A fitted model's guesses for known or invented materials (not calculations).

ML-r2SCAN gives BaAl11Ni14Ru10 (#65) a spectral reflectance R(λ) at 450 nm of 54 %.